Machine-learning estimates, not calculations

* zinc-blende AlAs (F-43m), Ta_Al substitutional defect as a nearest neighbour of one As atom in an interstitial position: ML-HSE06 binding energy (attraction positive) for Ta_Al(+1) + As_i(0) → Ta_Al–As_i(+1) 1.43 eV
* hexagonal La2O3, chlorine atom occupying an oxygen site next to an oxygen vacancy: ML-HSE06 binding energy (positive if they attract) (Cl_O(0) + v_O(-1) → Cl_O–v_O(-1)) 0.41 eV
* bulk 2H-MoS2, Ga_Mo-Sc_Mo pair: ML-HSE06 binding energy (positive if they attract) (Ga_Mo(0) + Sc_Mo(-1) → Ga_Mo–Sc_Mo(-1)) 0.42 eV
* monoclinic ZrO2 (P21/c), Ca_Zr-Fe_i complex: surrogate HSE06 neutral binding energy 4.77 eV
* corundum (Al2O3), Hf_Al-Be_i complex: ML-predicted HSE06 (remark: shallow levels aren't counted) thermodynamic charge transition level (0/-1) from the valence band 7.31 eV
* ZnS (F-43m), diffusing Sn interstitials in charge state 0, zinc-blende: ML-predicted r2SCAN migration barrier 0.75 eV
* silicon, nearest-neighbor pair of substitutional Pd on the Si sublattice and a P_Si substitution: ML-HSE06 reaction energy gain for P_Si(+1) + Pd_Si(0) → P_Si–Pd_Si(+1) 0.54 eV
* hexagonal GaN, Si_Ga-Be_i pair: surrogate HSE06 (remark: shallow levels aren't counted) transition level for +3/+1 relative to the VBM 2.81 eV
* Si2N2O (Cmc21), Cl-on-N substitution adjacent to substitutional O on the N site: ML-predicted HSE06 fixed-charge binding energy for Cl_N(+2) + O_N(+1) → Cl_N–O_N(+3) -1.28 eV
* anatase TiO2, interstitially diffusing Fe carrying total charge +4: estimated r2SCAN migration barrier 0.96 eV
* rock-salt MgO, complex of Ca occupying one Mg site and Ga on the Mg sublattice at nearest-neighbour separation: surrogate HSE06 defect-pair binding energy for Ca_Mg(0) + Ga_Mg(+1) → Ca_Mg–Ga_Mg(+1) 0.03 eV
* SiC (F-43m), S migration by the interstitial mechanism, 3C, charge +1: surrogate r2SCAN migration barrier 1.87 eV
* monoclinic HfO2 (P21/c), Na substituting for Hf next to Te on the O site: estimated HSE06 (remark: shallow levels aren't counted) energy of the -1/-3 transition above the valence band top 2.98 eV
* zinc-blende CdTe, I on Te's site next to Nb on Cd's site: estimated HSE06 pair binding energy for a Fermi level at the conduction band's bottom 0.22 eV
* bromellite (BeO), nearest-neighbour configuration of the Li-on-Be substitution and Lu at a site normally held by Be: ML-HSE06 (remark: shallow levels aren't counted) +1/0 level relative to the VBM 0.82 eV
* zinc-blende gallium phosphide, complex of a Zr-for-Ga substitution and an interstitial vanadium atom: estimated DFT-HSE06 pairing energy for Fermi level at the valence band maximum (energy released on pairing) -0.43 eV